Surrogate-model predictions

ferroelectric orthorhombic HfO2, complex of Se replacing an O atom and Ti at a Hf site
functional: ML-estimated HSE06
remark: shallow levels aren't counted
position of the +2/0 level above the VBM: 1.87 eV

alpha-quartz SiO2, N_O substitutional defect as a nearest neighbour of a single Br atom replacing O
functional: ML-HSE06
remark: shallow levels aren't counted
(+1/0) level measured from the valence band maximum: 2.32 eV